# Surrogate-model predictions for possibly hypothetical materials

Crystal & Symmetry & System & Theory & Result \\
\hline
C1 Mn3 Re1 & Pm-3m, cubic & - & ML-r²SCAN & largest local moment 2.37 μ_B \\
C1 K1 Y3 & Pm-3m, cubic & - & ML-r²SCAN & reflectivity for light of wavelength 650 nm 39.0 % \\
Ba1 Hf1 Se3 & Pbca, orthorhombic & neutral vacancy on the Se sublattice, Se-rich & ML-r²SCAN & formation energy before geometry optimization 3.72 eV \\
F43 Mo7 Tl1 Y7 & P4_2/mcm, tetragonal & - & ML-r²SCAN & energy of the lowest non-ferromagnetic order relative to the ferromagnetic state -5 meV per magnetic atom \\